## Lu2PbS4 (space group Fd-3m), (110) face, from the bulk band edges
ML-HSE06 results
E_vac − E_VBM: 5.8 eV